Learned estimates of DFT results for known or invented materials.

When C12H12Gd2O16 (space group P-1) is calculated with ML-HSE06 hybrid DFT, the predicted VBM–CBM gap is 5.17 eV. We ran ML-r2SCAN meta-GGA on CdNiPtRhO8 (space group I-4m2) and found that its αV/3 at room temperature is 6.5 10⁻⁶/K. We ran ML-r2SCAN meta-GGA on W on H-terminated diamond(001) and found that its interface energy is 3.88 J m⁻². We ran ML-r2SCAN meta-GGA on InTi5Se8 (space group C2/m) and found that its G-modulus is 33.0 GPa.